# Surrogate-model predictions for known or invented materials

Compound  Symmetry  Method  Result
Ru1 Sb1 Ti2  Ama2  ML-r²SCAN  μ0M 0.045 T
Cu3 Fe4  I4/mmm  ML-r²SCAN  ε2^inter(2 eV) 17.8